Estimates for ideal, clean interfaces

[ML-estimated r²SCAN+rVV10] I4/mcm Ta2Ni(211) on R-3c Ni3C(11-23): W_sep = 5.9 J m⁻²
[ML-estimated r²SCAN+rVV10] WN(0001)/MgPd(111): W_sep = 3.9 J m⁻²